ML estimates for possibly hypothetical materials:

SrLiIr(CO₃)(AsO₄) in No. 4; ML-r2SCAN+U; electron effective mass: 7.5 m_0
LiUI4Cl2 in C2; ML-r2SCAN+rVV10; electron effective mass: 11.6 m_0
CsAgGeOSe2 in C2/m; ML-r2SCAN+rVV10; electron effective mass: 0.34 m_0
C19H31ClBr2O in P1; ML-r2SCAN+rVV10; electron effective mass: 7.7 m_0
Na₄GeRuO₆ in No. 36; ML-r2SCAN; electron effective mass: 14.8 m_0
Li₅NCl₂ in No. 71; ML-r2SCAN; electron effective mass: 0.46 m_0
Sr₂PtTiO₆ in No. 225; ML-r2SCAN; electron effective mass: 0.43 m_0
C₁₂H₁₄Br₄AgF₂N₂ in No. 14; ML-r2SCAN+rVV10; electron effective mass: 6.2 m_0
RbYSeS in R3m; ML-r2SCAN+rVV10; electron effective mass: 0.54 m_0
BaGeN₂ in No. 33, carriers: electrons; ML-HSE06 with spin-orbit coupling where it matters; electron effective mass: 0.39 m_0
AcTc₂O₈I in No. 164; ML-r2SCAN; electron effective mass: 2.70 m_0
Ag₂CdCl₄ in No. 111; ML-r2SCAN; electron effective mass: 0.37 m_0
SrSnV₂O₈ in No. 12; ML-r2SCAN; electron effective mass: 2.9 m_0
RbTlBiSbH₄Cl₁₆ in No. 2; ML-r2SCAN+rVV10; electron effective mass: 2.37 m_0
SrInAsO in Pmc21; ML-r2SCAN; electron effective mass: 0.167 m_0
SrCa₂O₄ in No. 59; ML-r2SCAN+U; electron effective mass: 0.93 m_0